Compound	Symmetry	Functional	Conduction-band spin-splitting coefficient α [eV Å]
PtCrO4	C2/c, no. 15	ML-r2SCAN + spin-orbit coupling	0.0000
Fr3HF2	Immm, no. 71	ML-r2SCAN + spin-orbit coupling	0.0000
Fr2NaAlP2	Ibam, no. 72	ML-r2SCAN + spin-orbit coupling	0.0000
C6H2Br2ClI	P-1	ML-r2SCAN + spin-orbit coupling	0.0000
Li3CaAgN2	Imma, no. 74	ML-r2SCAN + spin-orbit coupling	0.0000
FrLuGeS3	P21/m	ML-r2SCAN + spin-orbit coupling	0.0000
Cs2GeTe3O12	R-3m, no. 166	ML-r2SCAN + spin-orbit coupling	0.0000
Na2CuSbS4	I-42m, no. 121	ML-r2SCAN + spin-orbit coupling	0.0857
C10H6F4Br2N2S	P-1, no. 2	ML-r2SCAN + spin-orbit coupling	0.0000
In2AlCrO6	R3, no. 146	ML-r2SCAN + spin-orbit coupling	0.0478
PbBeCl6	R-3, no. 148	ML-r2SCAN + spin-orbit coupling	0.0000
YNbO4	P21/c	ML-r2SCAN + spin-orbit coupling	0.0000
C4H8BaO10P2	P2/c, no. 13	ML-r2SCAN + spin-orbit coupling	0.0000
Na2SnRu2O6(OH)2	P-1, no. 2	ML-r2SCAN + spin-orbit coupling	0.0000
AlHSiO4	P2/m, no. 10	ML-r2SCAN + spin-orbit coupling	0.0000
Rb2O	Fm-3m, no. 225	ML-r2SCAN + spin-orbit coupling	0.0000
ordered Cs0.8K0.2I	Immm, no. 71	ML-r2SCAN + spin-orbit coupling	0.0000
TeSr2P2	R-3m	ML-r2SCAN + spin-orbit coupling	0.0000
Rb2CrAgP2PbSe9	C2/m, no. 12	ML-r2SCAN + spin-orbit coupling	0.0000
ZnGaPO	P3	ML-r2SCAN + spin-orbit coupling	0.0860
YF3	P-3c1, no. 165	ML-r2SCAN + spin-orbit coupling	0.0000
H5As3O10	P-1, no. 2	ML-r2SCAN + spin-orbit coupling	0.0000
Rb2PtCl4Br2	I4/mmm, no. 139	ML-r2SCAN + spin-orbit coupling	0.0000
CsMnPSe2S	C2/m	ML-r2SCAN + spin-orbit coupling	0.0000
Sr4Se3S	R-3m	ML-r2SCAN + spin-orbit coupling	0.0000
Rb2TlAl3F12	R-3m	ML-r2SCAN + spin-orbit coupling	0.0000
MgPuInBr6	P312, no. 149	ML-r2SCAN + spin-orbit coupling	0.1718
Ca24Hf3NbO32	P4/mmm, no. 123	ML-r2SCAN + spin-orbit coupling	0.0000
CsRb2LiH4	Cc, no. 9	ML-r2SCAN + spin-orbit coupling	0.0843
Cd2V2O7	C2/m	ML-r2SCAN + spin-orbit coupling	0.0000
K3P2Cl9	P-3m1, no. 164	ML-r2SCAN + spin-orbit coupling	0.0000
C14H8N6O4S	P21212, no. 18	ML-r2SCAN + spin-orbit coupling	0.0444